Values estimated by a neural network (not first-principles results):

[ML-r²SCAN] AuHf₂ScN [P4/mmm]: bulk modulus = 170 GPa
[an ML model of a dielectric-dependent hybrid with spin–orbit coupling] interface of Ba₀.₅Pb₀.₅Zr₀.₂₅Ti₀.₇₅O₃ with BaTiO₃, coherently strained to (001)-oriented KTa₀.₅Nb₀.₅O₃ (remark: this method failed a lab check): hole barrier from the first layer into the second = 0.39 eV
[ML-r²SCAN] ordered Y₄Al₁.₅Ga₁.₅Ir [Pmm2], (112) surface plane: surface energy = 1.23 J/m2
[ML-HSE] TlKF₃ [P1̄], (011̄) surface plane, from the bulk band edges: ionization energy = 6.67 eV
[ML-r2SCAN+rVV10 with HSE06 band edges] BaAsS₃ [P2₁/c], substitutional Cl on the S site (remark: further charges may be stable): transition level above valence band (+1/0) = 1.57 eV
[ML-HSE] CaBa₃Sb₂O₉ [P3̄m1], (101̄2) surface plane, from the bulk band edges: ionization energy = 6.71 eV
[ML-HSE06 with spin–orbit coupling] interface of In₀.₁₂₅Ga₀.₈₇₅As₀.₉₃₇₅P₀.₀₆₂₅ with AlₓGa₁₋ₓAs (x = 0.4375), coherently strained to (110)-oriented GaAs (remark: this method failed a lab check): hole barrier from the first layer into the second = 0.29 eV
[ML-r²SCAN] rhenium (Re) [P6₃/mmc], dilute Sn dopant: heat of solution from its element = 1.31 eV
[ML-r2SCAN+rVV10] La₃SbP [Pnma]: predicted band gap = 0.00 eV
[ML-r²SCAN] Bi₄Rh₅La₂ [Fmmm]: predicted band gap = 0.00 eV
[ML-r2SCAN with HSE06 band edges] SnSrSb₂ [I4̄2d], Sn-on-Sr antisite defect, in the growth limit that most favours this defect (remark: further charges may be stable): formation energy with Fermi level in mid gap = 0.52 eV
[ML-r²SCAN] bcc niobium metal, dilute Ru dopant: heat of solution from its element = -1.14 eV
[ML-r²SCAN] cadmium monouranate (CdUO₄) [R3̄m]: shear modulus = 55 GPa
[ML-HSE06 with spin–orbit coupling] In0.25Al0.6875Ga0.0625As/InAs on InP(110) (remark: this method failed a lab check): hole barrier from the first layer into the second = -0.47 eV
[ML-r²SCAN] Ti17W16U32C17 [P-6m2]: bulk modulus = 161 GPa
[ML-HSE] Au₂Sn₄Mg₃ [P6₃/mmc]: predicted band gap = 0.00 eV
[ML-r²SCAN] ZrNiF₆ [P312] (remark: without LO-TO splitting): highest zone-center phonon frequency = 619 cm-1
[ML-r²SCAN] Bi₂YNa₃S₆ [C2/m], (001) surface plane, from the bulk band edges: ionization energy = 3.79 eV
[ML-r2SCAN with HSE06's shift] amorphous Sb31Ge12Te21S36 (remark: a learned potential made the glass; this method failed a lab check): predicted Tauc gap = 0.98 eV
[ML-LDA] MgCo3Ni3B4Pt4 [P4/mmm]: bulk modulus = 260 GPa
[ML-r²SCAN] DyMgSbIr₂C [P6₂22]: bulk modulus = 151 GPa
[ML-r2SCAN+rVV10] SrMoO₄(112) (scheelite type) covered by Ga(010) (remark: this method failed a lab check): work of separation = 0.64 J/m²
[ML-r2SCAN+rVV10 with HSE06 band edges] ordered SnTe₀.₇₅Se₀.₂₅ [Pm], Sn self-interstitial, in the growth limit that most favours this defect (remark: further charges may be stable): formation energy with Fermi level in mid gap = 1.98 eV
[ML-r²SCAN] amorphous SiO2/HfO2 with an oxide layer of 75% Ca and 25% Dy (remark: a learned potential made the glass; this method failed a lab check; the HfO2 is largely crystalline): threshold shift = -0.770 V